Machine-learning estimates, not calculations

Task: estimate the ML-predicted r2SCAN+rVV10 result for SiO₂(101) (P4₁2₁2) on SrMg₂Bi₂(0001).
Answer: work of separation 2 J/m²

Task: estimate the ML-predicted r2SCAN+rVV10 result for Pm-3m PdCu3(110) on Pnma Cr3C2(001).
Answer: work of separation 3.8 J/m²

Task: estimate the ML-predicted r2SCAN+rVV10 result for LuPd(110) on Si₂N₂O(110) (remark: this method failed a lab check: work of separation).
Answer: work of separation 2.8 J/m²

Q: What does ML-predicted r2SCAN+rVV10 give for Ba(110) on Nb2O5(100) (B-type pentoxide structure) (remark: this method failed a lab check: a work of adhesion's change between two substrates)?
A: The work of separation is 1.7 J/m².

Q: What does ML-predicted r2SCAN+rVV10 give for cubic TaN(100) on hexagonal MoS₂(0001) (remark: this method failed a lab check: work of separation)?
A: The work of separation is 1.1 J/m².

Q: What does ML-predicted r2SCAN+rVV10 give for YGe₃(010) on Pt₂Si₃(0001)?
A: The work of separation is 2.7 J/m².

Task: estimate the ML-predicted r2SCAN+rVV10 result for ZrN(100) on InI(010) (remark: this method failed a lab check: work of separation).
Answer: work of separation 0.8 J/m²

Q: What does ML-predicted r2SCAN+rVV10 give for cubic La(110) on Ni₃B(010)?
A: The work of separation is 3.7 J/m².